Estimates for ideal, clean interfaces

cubic zirconium dodecaboride (111)/tetragonal titanium trialuminide (001) interface | ML-estimated r²SCAN+rVV10 | W_sep 5.31 J/m2
cubic trivanadium silicide (110)/cubic calcium(100) interface | ML-estimated r²SCAN+rVV10 | W_sep 2.24 J/m2
rhombohedral cesium germanium iodide (11-20)/cubic TiPtSn(110) interface | ML-estimated r²SCAN+rVV10 | W_sep 1.21 J/m2
hexagonal zirconium diboride (0001)/cubic magnesium stannide (111) interface | ML-estimated r²SCAN+rVV10 (remark: this method failed a lab check: work of separation) | W_sep 1.94 J/m2